Estimates, from a fitted model

For each compound: ML-estimated dielectric constant; ML-estimated rigidity modulus [GPa]
CsCuTe | 8.9, 16.0
Tl<sub>2</sub>V<sub>3</sub>H<sub>3</sub>O<sub>12</sub> | 12.4, 21.5
cubic HfN<sub>2</sub> [Pa-3] | 21.9, 191
Cd3In4Ni2Se3S8 | 12.6, 19.0
cubic Ca<sub>2</sub>CeNbO<sub>6</sub> [Fm-3m] | 31.7, 63
Na<sub>6</sub>Hf<sub>2</sub>O<sub>7</sub> | 10.5, 44.0
Ba1.92Nd0.04Ce0.04Mg0.95Ni0.05Ge2O7 | 8.8, 36.7
LaTaPtO<sub>6</sub> | 19.4, 55
Ga<sub>2</sub>TiO<sub>5</sub> | 20.2, 77
GdZrTaBi<sub>2</sub>Te<sub>9</sub> | 51, 21.8
BeAlSi<sub>2</sub>Ag<sub>3</sub>O<sub>8</sub> | 8.7, 44.7
cubic In<sub>0.8</sub>Al<sub>0.2</sub>Sb [F-43m] | 15.7, 24.0
Pr2MnPbO6 [P21/c] | 31.9, 54
Ba<sub>2</sub>Cu(ClO)<sub>2</sub> | 9.5, 29.4
SrNiSe<sub>2</sub> | 16.7, 22.7
LiMg<sub>0.95</sub>Zn<sub>0.05</sub>PO<sub>4</sub> | 7.3, 60
V<sub>3</sub>Co<sub>2</sub>BiO<sub>12</sub> | 20.4, 44.7
Na<sub>0.08</sub>Li<sub>0.92</sub>BrO<sub>3</sub> | 6.6, 18.7
Li3SbB0.0555Eu0.0035O4.089 | 10.7, 56
Rb2TeO4 | 7.1, 14.5
Rb<sub>3</sub>Zn<sub>2</sub>F<sub>7</sub> | 8.0, 25.4
SiTa<sub>4</sub>S<sub>8</sub> | 14.2, 54
rhombohedral Cr<sub>0.28</sub>Fe<sub>1.72</sub>O<sub>3</sub> [R-3c] | 20.8, 80
Mn<sub>2</sub>GeO<sub>5</sub> | 12.2, 62
F | 2.82, 3.52
orthorhombic GdTiNbO<sub>6</sub> [Pnma] | 35.9, 69
MgHfTa<sub>1.92</sub>Nb<sub>0.08</sub>O<sub>8</sub> | 22.7, 85
W<sub>0.8</sub>Te<sub>0.2</sub>O<sub>3</sub> | 33.2, 69
Na6Ti2Se6O | 8.9, 10.5
Ba<sub>4</sub>BiB<sub>3</sub>Te<sub>10</sub> | 14.5, 11.1
Tb4Pr3Cu3P3O9 | 20.3, 60
NdSCl | 14.2, 32.4